Rough figures, taken from calculations and perturbed at random.

The table lists the approximate r2SCAN activation barrier for 3D migration (upper bound) for Fe interstitial migration in monoclinic hafnium dioxide (q = 0, unpaired electrons: 2) as 2.8 eV.
At the approximate r2SCAN level, the activation barrier for 3D migration (upper bound) for Ru interstitial migration in α-quartz germanium oxide (q = +2, unpaired electrons: 2) (remark: If the spin changes on the way, to 4 unpaired electrons, the barrier in r2SCAN could be as low as 0.44 eV; If the spin changes on the way, to 4 unpaired electrons, the barrier in HSE06 could be as low as 0.42 eV) is about 1.80 eV.
The E_m in the (1 0 0) plane (upper bound) for Ni migration by the interstitial mechanism in Si2N2O (Cmc21, orthorhombic, charge +1, unpaired electrons: 1), according to approximate r2SCAN, is 2.51 eV.
In approximate r2SCAN, the activation barrier for 3D migration (upper bound) associated with F interstitial migration in rutile titanium(IV) oxide (q = +1) (remark: At the highest saddle the closed shell isn't the lowest electronic state) is about 2.41 eV.
The approximate r2SCAN functional places the activation barrier for 3D migration (upper bound) for Mn interstitial migration in rutile germanium oxide (q = +1, unpaired electrons: 4) (remark: At the lowest form or the saddle a carrier is only weakly bound, and spreads over much of the supercell) at 0.93 eV.
With the approximate r2SCAN functional, the E_m in the (1 0 0) plane (upper bound) for F interstitial migration in orthorhombic disilicon dinitride oxide (q = -1) works out to about 1.95 eV.
The approximate r2SCAN functional places the E_m in the (2 0 1̄) plane (upper bound) for Co interstitial migration in θ-aluminium oxide (q = 0, unpaired electrons: 1) at 1.56 eV.
If you need the E_m in the (1 0 0) plane (upper bound) for Mo interstitial migration in β-gallia (q = +2, unpaired electrons: 2) (remark: In r2SCAN a form with the displaced host atom further from the guest, or the host further rearranged, lies up to 0.3 eV below the lowest compact form), approximate r2SCAN gives 2.24 eV.
According to approximate r2SCAN, the activation barrier for 3D migration (upper bound) for Li migration by the interstitial mechanism in HfO2 (Pca21, polar orthorhombic, charge +1) equals 3.4 eV.
Property: E_m in the (0 1 0) plane (upper bound); system: Mn migration by the interstitial mechanism in HfO2 (Pca21, polar orthorhombic, charge 0, unpaired electrons: 1) (remark: If the spin changes on the way, to 3 unpaired electrons, the barrier in r2SCAN could be as low as 1.61 eV; If the spin changes on the way, to 3 unpaired electrons, the barrier in HSE06 could be as low as 1.47 eV); approximate r2SCAN value: 2.87 eV.
The approximate r2SCAN number for the activation barrier for 3D migration (upper bound) of N interstitial migration in monoclinic zirconium oxide (q = +3) is about 2.1 eV.
The approximate r2SCAN number for the activation barrier for 3D migration (upper bound) of the Hf–vacancy pair moving on the La sublattice in hexagonal lanthanum(III) oxide (q = -2) is 3.02 eV.
Result for Mn interstitial migration in β-gallia (q = +2, unpaired electrons: 5), approximate r2SCAN level, E_m in the (2 0 1̄) plane (upper bound): 1.4 eV.
